potassium metatantalate (KTaO3) (P4mm) | ML-DFT (r2SCAN) | r2SCAN electronic dielectric constant: 4.34